Crystal & Symmetry & Case & Functional & Remark & Result \\
\hline
K$_2$BaThS$_4$ & P2/m, No. 10 & - & ML-r²SCAN+rVV10 & - & incompressibility 38.5 GPa \\
MnGa2O2(SiO4) & C2/m & (021) surface & ML-r²SCAN & - & E$_{vac}$ − E$_{VBM}$ 5.63 eV \\
SrGd$_3$Ta$_2$Si$_4$Ni$_3$O$_{20}$ & P$\bar{1}$, No. 2 & Si vacancy hopping, ion charge: 3, path: the easiest & ML-r²SCAN+U on a learned potential's paths & - & migration energy ΔE$_m$ 2.50 eV \\
ZrRh$_5$In$_2$ (001) surface & I4/mmm, No. 139 & - & ML-r²SCAN & - & work function φ 4.04 eV \\
MoSc on top of amorphous HfSiO$_4$ & - & - & ML-r²SCAN & a learned potential made the glass & work of adhesion W$_{ad}$ for rigid separation 2.98 J/m2 \\
C$_6$H$_6$IKO$_4$S & P2$_1$/c, No. 14 & T = 300 K & ML-r²SCAN+rVV10 & - & lattice thermal conductivity without isotope scattering 0.87 W/m-K \\
a-SiO$_2$/a-HfO$_2$ interface with WO_x interlayer (W dose 3.6×10¹⁴ cm⁻²) & - & - & ML-r²SCAN & a learned potential made the glass; this method failed a lab check; the HfO2 is largely crystalline & gate threshold voltage shift -0.222 V \\
Sn$_{0.54}$Al$_{0.24}$W$_{0.12}$Zn$_{0.1}$O$_x$ glass & - & - & ML-r²SCAN with HSE06's shift & a learned potential made the glass; this method failed a lab check & estimated Tauc band gap 3.39 eV \\
Si$_{0.75}$W$_{0.15}$Zr$_{0.1}$ glass & - & - & ML-r²SCAN & a learned potential made the glass; the modulus is about 15% above a fully relaxed glass's & Young's modulus (Y) 133 GPa \\
TiTe2O8 & C2/c & (11-2) surface & ML-r²SCAN & - & E$_{vac}$ − E$_{VBM}$ 7.88 eV \\
orthorhombic lanthanum disulphide (201) surface & - & - & ML-r²SCAN & - & E$_{vac}$ − E$_{VBM}$ 4.70 eV \\
ScRhZn & Pnma, No. 62 & V$_\text{Rh}$[0], at the Rh-rich extreme & ML-r²SCAN & - & E$_f$ 2.02 eV \\